# Approximate values from a learned model for materials that may not exist (not calculations)

crystal & symmetry & system & theory & remark & result \\
\hline
Fe(110) on ZnF2(110) (rutile structure) & - & - & ML-r2SCAN+rVV10 & this method failed a lab check & interfacial work of separation 1.05 J/m² \\
LaPtCo3 & I4mm & - & ML-r2SCAN meta-GGA & - & K0 123 GPa \\
GaOSi3Tc7W21 & Imma & - & ML-r2SCAN meta-GGA & - & K0 307 GPa \\
monolayer Bi2Te3 on Ru(10-11) & - & - & ML-r2SCAN+rVV10 with HSE06 band edges & this method failed a lab check & ΦBn -0.60 eV \\
Dy2Si3Sr3 & I-4 & - & ML-r2SCAN meta-GGA & - & enthalpy of formation -0.53 eV per atom \\
O2Te & P3_121 & Cu interstitial & ML-r2SCAN+rVV10 with HSE06 band edges & further charges may be stable & (1+/0) donor level above the valence band 3.03 eV \\
InP/In0.625Al0.3125Ga0.0625As heterostructure, (001) orientation, at the in-plane lattice constant of GaAs & - & - & ML-HSE06 + spin-orbit coupling & this method failed a lab check & valence band discontinuity ΔEv (positive if higher in InP) -0.36 eV \\
LiSbO2 homobilayer & - & - & ML-r2SCAN+rVV10 & this method failed a lab check & work of adhesion 0.275 J/m² \\
PbPd–a-Al2O3 interface & - & - & ML-r2SCAN meta-GGA & a learned potential made the glass & unrelaxed work of separation 0.23 J/m² \\
As4Ba9P2 & I-42d & - & ML-r2SCAN+rVV10 & - & K0 33.3 GPa \\
Al2BO12TaV2 & P1 & - & ML-r2SCAN+rVV10 & - & shear modulus G 68 GPa \\
Zr5Si3/4H-SiC(000-1) interface & - & - & ML-r2SCAN meta-GGA & - & interfacial energy 1.82 J/m² \\
Sr2RhPtZn & Imm2 & (100) surface & ML-r2SCAN meta-GGA & - & work function 2.88 eV \\
OsSSe & Pca2_1 & (101)-oriented surface & ML-RPBE & - & E_ads(H) from RPBE -0.45 eV \\
ZnSc2SnN4 & I-4 & - & ML-r2SCAN meta-GGA & - & electronic dielectric permittivity εel (r2SCAN meta-GGA) 6.34 \\
β-Ga2O3/β-Al1.25In0.5Ga0.25O3 heterostructure, (001) orientation, at the in-plane lattice constant of β-Al0.5In0.5GaO3 & - & - & an ML model of a dielectric-dependent hybrid + spin-orbit coupling & this method failed a lab check & valence band discontinuity ΔEv (positive if higher in β-Ga2O3) 0.22 eV \\
K10Mg2Se12Sn10Te18Zn3 & Pna2_1 & - & ML-HSE06 hybrid DFT & - & estimated bandgap 1.78 eV \\
Au3Pd9Rh6Ta4Zn6 & P-6m2 & - & ML-r2SCAN meta-GGA & - & estimated bandgap 0.00 eV \\
IrSi/AlN(0001) interface & - & - & ML-r2SCAN with HSE06 band edges & this method failed a lab check & ΦBn 3.06 eV \\
Mn5O24Sn6V & P1 & - & ML-r2SCAN+U & - & electron effective mass m* 2.9 m₀ \\
F5Fe2O2Sc & P2_1/c & - & ML-r2SCAN+U & without LO-TO splitting & maximum zone-center phonon frequency (no LO-TO splitting) 759 cm⁻¹ \\
H2LiSb3 & Cc & - & ML-HSEsol & - & estimated bandgap 1.10 eV \\
CaGdMo2 & P4/mmm & (102)-oriented surface & ML-r2SCAN meta-GGA & - & surface energy per unit area 0.88 J/m² \\
In0.75Ga0.25As/Al0.75Ga0.25Sb heterostructure, (001) orientation, at the in-plane lattice constant of InAs & - & - & ML-HSE06 + spin-orbit coupling & this method failed a lab check & conduction band discontinuity ΔEc (positive if higher in Al0.75Ga0.25Sb) 1.35 eV \\